{"compound": "NdGaO3", "space_group": "Pnma", "system": "(100) surface, from the bulk band edges", "method": "ML-HSE06", "remark": "4f levels left out", "electron affinity [eV]": 2.0}
{"compound": "Sr3Lu2S6", "space_group": "I4/mmm", "system": "(101) surface, from the bulk band edges", "method": "ML-HSE06", "electron affinity [eV]": 2.5}